Neural-network predictions (not first-principles results)

When trirutile MgTa2O6 (100) covered by B2 PrMg (110) is calculated with ML-r²SCAN+rVV10 with HSE06 band edges (remark: this method failed a lab check; 4f levels left out), the electron barrier is 0.35 eV. We ran ML-r²SCAN+rVV10 with HSE06 band edges on monoclinic MgMoO4 (110) covered by orthorhombic VB (010) (remark: this method failed a lab check) and found that its electron barrier is 0.88 eV. When P63/mmc Re(10-10) on C2/c Y2SiO5(20-1) is calculated with ML-r²SCAN+rVV10 with HSE06 band edges (remark: this method failed a lab check), the electron barrier is 2.35 eV. When orthorhombic BaSiO3 (001) covered by hexagonal NbN (10-11) is calculated with ML-r²SCAN+rVV10 with HSE06 band edges (remark: this method failed a lab check), the electron barrier is 0.70 eV. When orthorhombic YF3 (010) covered by δ-Ni2Si (001) is calculated with ML-r²SCAN+rVV10 with HSE06 band edges (remark: this method failed a lab check), the electron barrier is 3.56 eV. We ran ML-r²SCAN+rVV10 with HSE06 band edges on I4/mmm WSi2(001) on I-42m Cu2HgGeS4(110) (remark: this method failed a lab check) and found that its electron barrier is 0.30 eV. When cubic InSb (100) covered by tetragonal Ta4N5 (001) is calculated with ML-r²SCAN+rVV10 with HSE06 band edges (remark: this method failed a lab check), the electron barrier is -0.16 eV. When P-3m1 PtTe2(0001) on P42/mnm Bi2MgO6(100) is calculated with ML-r²SCAN+rVV10 with HSE06 band edges (remark: this method failed a lab check), the electron barrier is -0.72 eV. When monoclinic Sb2AsS2 (20-1) covered by CsCl-type HoHg (110) is calculated with ML-r²SCAN+rVV10 with HSE06 band edges (remark: this method failed a lab check; 4f levels left out), the electron barrier is 0.24 eV. When tetragonal MgSiAs2 (100) covered by tetragonal FePd (100), fit 2 is calculated with ML-r²SCAN+rVV10 with HSE06 band edges (remark: this method failed a lab check), the electron barrier is 0.95 eV. When trigonal SiO2 (10-10) covered by fcc Cu (110) is calculated with ML-r²SCAN+rVV10 with HSE06 band edges (remark: this method failed a lab check), the electron barrier is 3.88 eV. When monoclinic V2O5 (001) covered by δ-NbN (100) is calculated with ML-r²SCAN+rVV10 with HSE06 band edges (remark: this method failed a lab check), the electron barrier is 0.28 eV.